Estimates, from a fitted model

# ML-estimated Debye temperature Θ_D [kelvin]; ML-estimated formation enthalpy [eV/atom]; ML-estimated nanoindentation hardness [gigapascals]; ML-estimated bulk modulus K [GPa]
SmTaNbV: 188 0.03 3.5 100
cadmium tin antimonide CdSnSb2: 197 -0.05 2.2 48
CuS2Hg: 205 -0.23 1.2 68
LaSiRh: 210 -1.00 4.3 100
barium ruthenium rhenium oxide Ba2RuReO6: 377 -2.25 11 170
ScOB: 818 -2.40 17 180
Na3Ni5P7O24: 571 -2.23 7.1 80
LuTb(FeO3)2: 465 -2.83 10 180
Sr8Mg7Sb4As6: 283 -1.09 3.6 41
ytterbium cadmium germanide YbCdGe: 215 -0.56 3.1 65
intermetallic RuBi: 200 0.17 2.7 110
RbPt: 129 -0.11 1.3 29
intermetallic Ti3Rh4Sn13: 262 -0.44 3.5 100
intermetallic Ce2Re3Ga5: 237 -0.43 6.2 130
Co2NdSb2: 280 -0.59 4.5 80
YMn2B2Ru: 478 -0.46 12 170
intermetallic Hf2Ir: 185 -0.78 6.6 150
praseodymium europium magnesium hydride Pr3Eu2Mg3H19: 417 -0.53 4.5 52
RuSb1.9P0.1: 363 -0.21 6.1 120
sodium iron phosphide NaFeP: 377 -0.54 4.1 56
Mo5GeTi2: 488 -0.30 10 220
RbGd0.4Dy0.6Se2: 211 -1.96 1.5 38
AlCoMoFeNi: 381 -0.25 4.4 190
FeCuOsPtAu: 258 0.02 4.2 220
Ca2MnZn2As2S2: 276 -1.18 3.5 55
HfNbMo: 273 -0.13 4.4 170
lanthanum cobalt silicide LaCoSi3: 456 -0.66 6.0 110
K12BaZn5P8: 238 -0.56 1.7 23
Eu2Se0.8Si0.2S4: 238 -1.66 2.7 55
VGeRu: 366 -0.38 5.9 200
nickel iron vanadium silicide NiFeVSi: 412 -0.41 7.6 210
lanthanum niobium copper oxide LaNb4Cu3O12: 477 -2.51 8 160